Properties predicted by machine learning for possibly hypothetical materials (not simulated directly)

Compound & Symmetry & Functional & Bulk resistivity at room temperature [μΩ-cm] \\
\hline
Ni$_{21}$AlTa$_{4}$Ge$_{3}$P$_{7}$ & P$\bar{3}$m1 & ML-DFT (PBEsol) & 72 \\
Be$_{16}$Rh$_{3}$CoGe$_{4}$ & P3m1 & ML-r2SCAN meta-GGA & 29.2 \\
Hf$_{8}$Lu$_{3}$N$_{5}$O & Pmm2 & ML-r2SCAN meta-GGA & 49 \\
Bi$_{4}$Sc$_{5}$Te & I4/m & ML-PBEsol+SOC & 25.1 \\
TlFeLa$_{3}$ & P6$_{3}$/mmc & ML-DFT (PBEsol) & 145 \\
Y2Rh4Ga3Ge & P-4m2 & ML-r2SCAN meta-GGA & 44.0 \\
Ti6OsC4 & Pmmn & ML-r2SCAN meta-GGA & 41.1 \\
Fe$_{4}$YTbSi$_{2}$C$_{2}$ & P$\bar{3}$m1 & ML-r2SCAN meta-GGA & 60 \\
WNb$_{2}$C$_{2}$ & C2/m & ML-r2SCAN meta-GGA & 26.2 \\
BaGe$_{6}$ & Cmcm & ML-r2SCAN meta-GGA & 40.9 \\
GaY$_{3}$S & Cmcm & ML-r2SCAN meta-GGA & 81 \\
InSb2Te4 & R-3m & ML-PBEsol+SOC & 124 \\